Estimates for ideal, clean interfaces

Fm-3m HgPo(110) on P4/nmm LaCuOSe(100) by surrogate r2SCAN+rVV10 (remark: this method failed a lab check: work of separation) → work of separation (WoS) 0.9 J/m2
film of Sr2Ru3O10(100) on ZrSe2(0001) by surrogate r2SCAN+rVV10 (remark: this method failed a lab check: work of separation) → work of separation (WoS) 0.4 J/m2
film of Cu3Au(100) on Cd(0001) by surrogate r2SCAN+rVV10 → work of separation (WoS) 2.3 J/m2
film of Ti2N(210) on monoclinic Al2O3(100) by surrogate r2SCAN+rVV10 (remark: this method failed a lab check: work of separation) → work of separation (WoS) 1.7 J/m2